Estimated by a model fitted to DFT

Within ML-predicted r²SCAN+rVV10, P4/nmm AcOBr(001) on Pm-3m SrZrO3(100) is found to have a work of separation of 0.37 J/m².